amorphous As34Ga7Si5Se54 | ML-r²SCAN+D3 (remark: a learned potential made the glass) | E_form: -0.15 eV atom⁻¹
amorphous Sb45Sr26Mg24Ti5 oxide | ML-r2SCAN (remark: a learned potential made the glass) | E_form: -2.49 eV atom⁻¹
TaSiOxNy glass (Ta:Si = 52:48, O:N = 90:10) | ML-r2SCAN (remark: a learned potential made the glass) | E_form: -2.70 eV atom⁻¹
Si0.76Mg0.24O1.76 glass | ML-r2SCAN (remark: a learned potential made the glass) | E_form: -2.91 eV atom⁻¹
SiAlYOxNy glass (Si:Al:Y = 38:32:30, O:N = 89:11) | ML-r2SCAN (remark: a learned potential made the glass) | E_form: -3.03 eV atom⁻¹
Si0.61Al0.27Sr0.12O1.745 glass | ML-r2SCAN (remark: a learned potential made the glass) | E_form: -3.04 eV atom⁻¹
amorphous Si56Sr44 oxynitride with 20% N | ML-r2SCAN (remark: a learned potential made the glass) | E_form: -2.73 eV atom⁻¹
GaMgOxNy glass (Ga:Mg = 94:6, O:N = 90:10) | ML-r2SCAN (remark: a learned potential made the glass) | E_form: -2.11 eV atom⁻¹
Al0.72Mg0.19Si0.09O1.45 glass | ML-r2SCAN (remark: a learned potential made the glass) | E_form: -3.06 eV atom⁻¹
SiLaScOxNy glass (Si:La:Sc = 81:14:5, O:N = 68:32) | ML-r2SCAN (remark: a learned potential made the glass) | E_form: -2.40 eV atom⁻¹
amorphous La64Si29W7 oxide | ML-r2SCAN (remark: a learned potential made the glass) | E_form: -3.39 eV atom⁻¹
Ga0.17Ge0.08Se0.75 glass | ML-r²SCAN+D3 (remark: a learned potential made the glass) | E_form: -0.24 eV atom⁻¹